Compound & Symmetry & System & Method & Remark & Result \\
\hline
amorphous SiO$_{2}$/HfO$_{2}$ stack with a layer of titanium oxide & - & - & ML-r²SCAN & a learned potential made the glass; this method failed a lab check; the HfO2 is largely crystalline & threshold shift -0.090 V \\
amorphous Mg/P-doped SiO$_{2}$ (18 cation % Mg and 5 cation % P) & - & - & ML-r²SCAN+rVV10 & a learned potential made the glass & density 2.36 g/cm³ \\
a-Zr$_{21}$Na$_{17.2}$Si$_{3.8}$O$_{58.1}$ & - & - & ML-r²SCAN+rVV10 & a learned potential made the glass & density 4.13 g/cm³ \\
Ag$_{3}$TeS$_{3}$I & P4/nnc & - & ML-r²SCAN+rVV10 & - & hole mass 0.84 m_e \\
ordered Cd$_{0.5}$Zn$_{0.5}$In$_{2}$O$_{4}$ & R3m & - & ML-r²SCAN & - & electronic permittivity 4.47 \\
V$_{2}$O$_{5}$(001)/Cr(110) interface & - & - & ML-r²SCAN+rVV10 with HSE06 band edges & - & electron barrier 0.34 eV \\
TmZnGa & P6$_{3}$/mmc & (10$\bar{1}$1) surface & ML-r²SCAN & - & surface energy 1.38 J/m² \\
MnZn3Ga3CoPt2 & Immm & - & ML-r²SCAN & - & bulk modulus 133 GPa \\